Estimated by a model fitted to DFT

| Compound | Theory | Remark | Result |
|---|---|---|---|
| TaIr3 (111) deposited on HfIr3 (111) | surrogate r2SCAN+rVV10 | - | work per unit area to separate the interface into two free surfaces 6.52 J/m^2 |
| NdCd (110) deposited on BaWO4 (001) | surrogate r2SCAN+rVV10 | this method failed a lab check: work of separation | work per unit area to separate the interface into two free surfaces 0.97 J/m^2 |
| Ni2Si (001) deposited on Te (10-10) | surrogate r2SCAN+rVV10 | this method failed a lab check: work of separation | work per unit area to separate the interface into two free surfaces 1.83 J/m^2 |
| tetragonal MoO2 (101) deposited on CaNb2O4 (010) | surrogate r2SCAN+rVV10 | this method failed a lab check: work of separation | work per unit area to separate the interface into two free surfaces 1.92 J/m^2 |
| AgInSe2 (101) deposited on CaF2 (110) | surrogate r2SCAN+rVV10 | - | work per unit area to separate the interface into two free surfaces 0.33 J/m^2 |
| Cu3Au (111)/Sn-terminated Ti2SnC (0001) stack | surrogate r2SCAN+rVV10 | this method has passed no lab check, and failed one on pairs that react | reversible work per unit area to separate the interface into two free surfaces 2.38 J/m^2 |
| Ti (10-10) deposited on HfS2 (0001) | surrogate r2SCAN+rVV10 | this method failed a lab check: work of separation | work per unit area to separate the interface into two free surfaces 2.36 J/m^2 |
| ZrSiS (001) deposited on MgV2O6 (001) | surrogate r2SCAN+rVV10 | this method failed a lab check: work of separation | work per unit area to separate the interface into two free surfaces 0.4 J/m^2 |
| Nb3Au (100) deposited on Ca (110) | surrogate r2SCAN+rVV10 | - | work per unit area to separate the interface into two free surfaces 2.2 J/m^2 |
| Po (100) deposited on Yb (111) | surrogate r2SCAN+rVV10 | - | work per unit area to separate the interface into two free surfaces 1.73 J/m^2 |
| Zr3O (10-11) deposited on ZrSiS (001) | surrogate r2SCAN+rVV10 | - | work per unit area to separate the interface into two free surfaces 2.03 J/m^2 |
| P6/mmm NdGa2(0001) on P63/mmc Be(0001) | surrogate r2SCAN+rVV10 | - | work per unit area to separate the interface into two free surfaces 2.7 J/m^2 |